Estimates for ideal, clean interfaces

1. Fm-3m TiN(100) on Pm-3m Ba3SnO(100): estimated r2SCAN+rVV10 work of separation 0.97 J m⁻²
2. tetragonal Mo3B2(110) deposited on trigonal CaCd2Sb2(01-11): estimated r2SCAN+rVV10 (remark: this method failed a lab check: work of separation) work of separation 2.46 J m⁻²
3. I4/mcm Ta2B(001) on P6/mmm NbAu2(11-20): estimated r2SCAN+rVV10 work of separation 4.55 J m⁻²
4. I4/mcm Zr2Si(001) on I4/mmm HfH2(112): estimated r2SCAN+rVV10 work of separation 2.84 J m⁻²